Approximate values: calculated results with some random noise added.

The value we adopt for the approximate HSE06 hybrid DFT metastable (2+/+) charge transition level below the CBM of a pair made of an interstitial F atom and a C atom occupying an O lattice site (F_i–C_O) in α-quartz silicon dioxide (P3221, No. 154) (remark: C_O–F_i can rearrange into a lower defect) is 6.74 eV.
Q: What is the approximate HSE06 hybrid DFT metastable (0/-) charge transition level below the CBM for Ti on Ga's site next to a vacancy of Ga in beta-Ga2O3 (C2/m)? A: 2.16 eV.
We report the approximate HSE06 hybrid DFT metastable (-/2-) charge transition level below the CBM for N on O's site next to interstitial H in theta-Al2O3 (C2/m) as about 2.0 eV.
Question: For a pair made of an O atom occupying a N lattice site and an O atom occupying a N lattice site (O_N–O_N) in AlN (aluminum nitride), what is the metastable (+/0) charge transition level below the CBM in approximate HSE06 hybrid DFT? Answer: 1.46 eV.
The predicted metastable (0/-) charge transition level below the CBM for In on Ga's site next to interstitial H in wurtzite GaN (P63mc), using approximate HSE06 hybrid DFT, is 1.26 eV.
Next is a pair made of a Nb atom occupying a Hf lattice site and a C atom occupying an O lattice site (Nb_Hf–C_O) in monoclinic hafnia (P21/c, No. 14) (remark: C_O–Nb_Hf(+7) may not be converged), where approximate HSE06 hybrid DFT puts the metastable (7+/6+) charge transition level below the CBM at about 3.2 eV.
The approximate HSE06 hybrid DFT metastable (0/-) charge transition level below the CBM for a pair made of a N atom occupying an O lattice site and a La atom occupying a Zr lattice site (N_O–La_Zr) in m-zirconium dioxide is about 2.95 eV.
For the metastable (4+/3+) charge transition level below the CBM for a pair made of an interstitial N atom and an interstitial N atom (N_i–N_i) in monoclinic hafnia (P21/c, No. 14), the approximate HSE06 hybrid DFT value is about 4.31 eV.
What does approximate HSE06 hybrid DFT give for the metastable (2+/+) charge transition level below the CBM of a pair made of a S atom occupying an O lattice site and a Ca atom occupying a Hf lattice site (S_O–Ca_Hf) in monoclinic hafnia (P21/c, No. 14)? 3.39 eV.
At the approximate HSE06 hybrid DFT level, the metastable (3+/2+) charge transition level below the CBM for a pair made of an O atom occupying a N lattice site and a F atom occupying a N lattice site (O_N–F_N) in GaN (gallium(III) nitride) is 0.57 eV.
Method: approximate HSE06 hybrid DFT; property: metastable (0/-) charge transition level below the CBM; structure: a pair made of a vacant Zn site and a Cl atom occupying a Se lattice site (Va_Zn–Cl_Se) in ZnSe (zinc(II) selenide); value: about 2.4 eV.
According to approximate HSE06 hybrid DFT, the metastable (0/-) charge transition level below the CBM for Cl on Te's site next to a vacancy of Te in zinc-blende CdTe (F-43m) (remark: the host may rearrange around Cl_Te–v_Te(-1)) equals about 0.41 eV.
Within the approximate HSE06 hybrid DFT approximation, the metastable (0/-) charge transition level below the CBM for a pair made of a Zn atom occupying a Ga lattice site and a S atom occupying an O lattice site (Zn_Ga–S_O) in β-gallium(III) oxide takes the value about 2.89 eV.
Our approximate HSE06 hybrid DFT estimate of the metastable (+/0) charge transition level below the CBM for a pair made of a vacant N site and an O antisite on the N site (Va_N–O_N) in Si2N2O (disilicon dinitride oxide) (Cmc21, No. 36) is 5.16 eV.
For a pair made of a S atom occupying an O lattice site and a P atom occupying a Si lattice site (S_O–P_Si) in α-quartz silicon dioxide, we find the approximate HSE06 hybrid DFT metastable (+/0) charge transition level below the CBM to be 1.93 eV.
This section concerns a pair made of a Si atom occupying a Hf lattice site and a N atom occupying an O lattice site (Si_Hf–N_O) in ordered Hf0.5Zr0.5O2 (Pc, No. 7, ordered arrangement of the alloy atoms), whose metastable (+/0) charge transition level below the CBM in approximate HSE06 hybrid DFT is about 3.20 eV.
